1. Zn10Ga5Ag5Te8S12 (#31): ML-DFT (r2SCAN) net magnetic moment μ 0.000 μB per atom
2. Ba8Mg3Al8ZnAs16 (#1), temp. 300 K: ML-r2SCAN+rVV10 median heat-carrier lifetime 17.3 ps
3. Ag4TiS4 (#121): ML-r2SCAN+rVV10 F_vib(298 K) -36 meV per atom
4. Mg8PtGe2 (#12): ML-DFT (r2SCAN) reflectance at 650 nm 59.0 %